Ba3 Ca1 Li4 S10 Th2 (C2/m, monoclinic) | ML-DFT (r2SCAN) | ε$_∞$ (r2SCAN): 4.80